# Values estimated by a neural network for known or invented materials (not simulated directly)

formula; theory; remark; electron barrier [eV]
monolayer MoSSe (Se side down) on Ti(10-10); ML-r2SCAN+rVV10 with HSE06 band edges; this method failed a lab check; 1.0
SnSe monolayer contacted by Cu(110); ML-r2SCAN+rVV10 with HSE06 band edges; this method failed a lab check; 0.6
BiOBr monolayer contacted by Au(110); ML-r2SCAN+rVV10 with HSE06 band edges; this method failed a lab check; -0.3
Sb2Te3 monolayer contacted by Pd(110); ML-r2SCAN+rVV10 with HSE06 band edges; this method failed a lab check; 0.1
TiS3 monolayer contacted by Ta2Se; ML-r2SCAN+rVV10 with HSE06 band edges; this method failed a lab check; 0.2
Bi2Te3 monolayer contacted by Pt(110); ML-r2SCAN+rVV10 with HSE06 band edges; this method failed a lab check; -0.4
Bi2Se3 monolayer contacted by Au(111); ML-r2SCAN+rVV10 with HSE06 band edges; this method failed a lab check; -0.7
monolayer WSSe (Se side down) on Fe(100); ML-r2SCAN+rVV10 with HSE06 band edges; this method failed a lab check; 0.6
ZrS3 monolayer contacted by Re(0001); ML-r2SCAN+rVV10 with HSE06 band edges; this method failed a lab check; 0.1
PdSe2 monolayer contacted by Co(10-10); ML-r2SCAN+rVV10 with HSE06 band edges; this method failed a lab check; 1.1
MoS2 monolayer contacted by graphite; ML-r2SCAN+rVV10 with HSE06 band edges; this method failed a lab check; 0.4
WSSe monolayer (Se side down) contacted by Mg(0001); ML-r2SCAN+rVV10 with HSE06 band edges; this method failed a lab check; 0.7